This document contains no calculations or measurements, only machine-learned estimates of what each named method would give. Some random noise has been added.

For Tl(0001) on W2C(101) (ζ-Fe2N structure) with 12.5 F atoms per square nanometre between them (remark: not checked against measurements), the estimated r2SCAN separation energy per unit area (after relaxation, impurity kept on the side that minimizes the energy) is 0.9 J/m2.
Here the film-substrate work of separation (including relaxation, with the impurity remaining on the surface where it is more stable) for CoAl(110) on Ta-ended tungsten carbide-type TaN(10-11) with 3/4 ML of O where the two meet (remark: this method has passed no lab check, and failed one on pairs that react) is given by estimated r2SCAN+rVV10 as 2.10 J/m2.
Density functional theory with estimated HSE06 puts the interstitial-to-cluster binding energy for a single N interstitial added to a complex of one vacancy and two Mg on adjoining lattice sites in Ge (Fd-3m) (remark: all defects neutral) at 4.43 eV.
Here the trapping energy (energy released when the neutral cluster binds one more neutral interstitial) for the defect in silicon made by adding an extra H atom between lattice sites to the BV complex is given by estimated HSE06 as 2.8 eV.
Evaluating the work of separation (relaxed, with the impurity staying on whichever surface gives the lower energy) for Ni(111) on β-silicon nitride-type Si3N4(0001) with 4.0 atoms of Ti per square nanometre trapped beneath the film (remark: this method failed its lab check) with estimated r2SCAN+rVV10 gives 3.8 J/m².
Checked the estimated HSE06 overall cluster binding energy (all species neutral, positive when more stable than the fully separated parts) for a cluster of two Bi and one C substituted next to a vacancy in Si and got 4.2 eV.
Checked the estimated r2SCAN best-site segregation energy for substitutional Bi at the interface of Si(001) with an overlayer of YPb2 (remark: an idealized interface) and got -0.87 eV.
Density functional theory with estimated r2SCAN puts the relaxed separation energy per unit area for TiO2(100) (rutile structure) coated with TiN(001), with 9.9 atoms/nm² of Mn at the boundary (remark: not checked against measurements) at 1.7 J/m2.
Here the segregation energy (minimum dopant energy over interface sites minus its energy within the semiconductor) for one Mn atom in an interstitial position at the interface that Si(110) forms with Yb (fcc) (remark: an idealized interface) is given by estimated r2SCAN as about -2.0 eV.
The entry for Co(0001) deposited over 7.2 atoms/nm² of H on VB(111) (CrB structure) (remark: not checked against measurements) records the estimated r2SCAN work of adhesion (energy per area to part the interface into relaxed surfaces, leaving the impurity where the energy is lower) as about 4.2 J/m2.
The relaxed work of adhesion obtained with estimated r2SCAN+rVV10 for the interface between Sn(100) and wurtzite-type ZnO(10-10) containing a sheet density of 6.8e14 Cr atoms per cm² (remark: this method failed a lab check: a work of adhesion's change between two substrates) is about 1.71 J/m2.
If you need the incremental binding energy (separate cluster and interstitial minus the combined complex, all neutral) for a vacancy whose nearest neighbours include two Ga in germanium after capturing an extra H atom between lattice sites, estimated HSE06 gives 2.32 eV.
As for MgO (Fm-3m) with Ga at a site normally held by Mg sitting right next to an extra N atom between lattice sites, the neutral complex binding energy with estimated HSE06 comes out at about 4.5 eV.
Within the estimated r2SCAN approximation, the relaxed interfacial work of separation for the Pt(001)/antifluorite-type Li2O(110) interface with Zr at a coverage of 1 ML (remark: not checked against measurements) takes the value 0.35 J/m2.
Next is the Ti_i defect at the buried interface of La2Ni3 (relaxed from COD 1540869)-covered Si(110) (remark: an idealized interface), where estimated r2SCAN puts the interface segregation energy (lowest-energy interface site minus semiconductor bulk site) at about -1.3 eV.
In the case of the W(110)/baddeleyite-type HfO2(-111) stack with 6.9 P atoms per square nanometre between the layers (remark: this method failed a lab check: a work of adhesion's change between two substrates), the work of separation after relaxation from estimated r2SCAN+rVV10 is about 0.88 J/m².
The estimated HSE06 prediction for the association energy (energy released on pairing, with all species neutral) of SnO containing one Cr atom in place of a host Sn atom and an empty O lattice site as nearest neighbours is about 0.1 eV.
